Machine-learning estimates (not first-principles results):

ML-r²SCAN+rVV10 with HSE06 band edges predicts that P63/mmc Ti(0001) on Fm-3m HgF2(110) (remark: this method failed a lab check) has an electron Schottky barrier of -0.21 eV.
ML-r²SCAN+rVV10 with HSE06 band edges predicts that TiSi2(010) [Cmcm]/InSe(0001) [P-6m2] (remark: this method failed a lab check) has an electron Schottky barrier of 0.02 eV.
ML-r²SCAN+rVV10 with HSE06 band edges gives tetragonal Ni3P(101)/orthorhombic GeSe(100) (remark: this method failed a lab check) an electron Schottky barrier of 0.64 eV.
ML-r²SCAN+rVV10 with HSE06 band edges predicts that monoclinic Sr2Ru3O10(10-1)/orthorhombic AlGaN2(010) [wurtzite (10-10)] (remark: this method failed a lab check) has an electron Schottky barrier of 3.10 eV.
ML-r²SCAN+rVV10 with HSE06 band edges predicts that rhombohedral Ni3S2(10-11)/monoclinic Ga2O3(100) (remark: this method failed a lab check) has an electron Schottky barrier of 0.56 eV.
ML-r²SCAN+rVV10 with HSE06 band edges gives cubic ScPt3(111)/anti-Ruddlesden–Popper Ca4Bi2O(001) (remark: this method failed a lab check) an electron Schottky barrier of 0.61 eV.
ML-r²SCAN+rVV10 with HSE06 band edges gives cubic Ir(111)/NaNdTe2(0001) [R-3m] (remark: this method failed a lab check; 4f levels left out) an electron Schottky barrier of 1.31 eV.
ML-r²SCAN+rVV10 with HSE06 band edges gives cubic Laves phase PrPt2(110)/cubic LiBr(100) (remark: this method failed a lab check; 4f levels left out) an electron Schottky barrier of 2.66 eV.